At the ML-r²SCAN+rVV10 level, melt-quenched amorphous Mg0.95B0.05O0.95N0.05 (remark: a learned potential made the glass) shows a formation energy relative to the pure elements of -2.7 eV per atom.
According to ML-RPBE, the (010) facet of Hf3Ti2Sn in No. 65 has a RPBE ΔE_ads(*H) of -0.9 eV.
According to ML-r²SCAN+rVV10, the (10-1) facet of KSeS4 in No. 2 has an ionization potential (IP) of 5.1 eV.
According to ML-r²SCAN+rVV10, Os(0001) on NaF(001) (rock salt structure) (remark: this method failed a lab check) has a work of separation of 0.4 J m-2.
According to ML-DFT (r2SCAN), melt-quenched amorphous 25.8Ta2O5·36.5TiO2·26.4GeO2·11.3HfO2 (remark: a learned potential made the glass) has a zero-frequency dielectric constant of 17.
At the ML-r²SCAN with HSE06 band edges level, Er on K's site in K2CO3 in C2/c (in the growth that favours it most) (remark: further charges may be stable) shows a formation energy for EF in the middle of the band gap of 1.2 eV.
At the ML-DFT (r2SCAN) level, Y2(HAsO3)3 in No. 62 shows a r2SCAN electronic dielectric constant of 3.1.
At the ML model of the study of adsorption in HSE06+D4 (starting from r²SCAN+rVV10's structures) level, the (001) facet of AuGa2Te4 in No. 111 shows an adsorption energy ΔE_C calculated with HSE06+D4 of 4.5 eV.
At the ML model of a learned potential level, melt-quenched amorphous Ga24As21Se55 shows a density ρ of 4.5 g/cc.
According to ML-r²SCAN with HSE06 band edges, N replacing O in C11H12O5S in No. 2 (Δμ at the growth limit of lowest defect ΔHf) (remark: further charges may be stable) has a formation energy for EF in the middle of the band gap of 1.7 eV.
According to ML-r²SCAN with HSE06 band edges, the ScRh–BAs(001) interface (remark: this method failed a lab check) has an n-type barrier height of 1.1 eV.
According to ML-DFT (r2SCAN), the (100) facet of CrSCl in No. 70 has a surface energy γ of 0.4 J m-2.
According to an ML model of a dielectric-dependent hybrid with spin–orbit coupling, the interface of K0.5Na0.5NbO3 with SrSn0.5Ti0.5O3, pseudomorphic on BaTiO3(001) (remark: this method failed a lab check) has a valence-band edge of K0.5Na0.5NbO3 above that of SrSn0.5Ti0.5O3 of 0.4 eV.
At the ML-DFT (r2SCAN) level, MoPd on an a-ZrO2 substrate (remark: a learned potential made the glass) shows an unrelaxed work of separation of 1.8 J m-2.
At the ML-DFT (r2SCAN) level, melt-quenched amorphous Si28Te38Se34 (remark: a learned potential made the glass) shows a zero-frequency dielectric constant of 8.
At the ML-r²SCAN+rVV10 level, La12Ge2Te3As4S3 in Fmm2 shows a bulk modulus K of 69 GPa.